formula; theory; remark; result
amorphous Er2Mg2O5 on 4H-SiC; ML-r²SCAN with hybrid band edges; "a learned potential made the glass; this method failed a lab check; 4f levels left out"; ΔE_c (Er2Mg2O5 minus 4H-SiC) -0.1 eV
amorphous Ta1O2.14N0.24 on monolayer WSe2; ML-r²SCAN with hybrid band edges; "a learned potential made the glass; this method failed a lab check"; ΔE_c (Ta1O2.14N0.24 minus WSe2) 0.1 eV